Surrogate-model predictions

## film of copper germanide (100) on technetium(0001)
ML-predicted r2SCAN+rVV10 results
ideal work of separation (W_sep): 4.3 J/m^2

## film of discandium carbide (10-10) on Rb₂PtS₂(011)
ML-predicted r2SCAN+rVV10 results
remark: this method failed a lab check: work of separation
ideal work of separation (W_sep): 1.01 J/m^2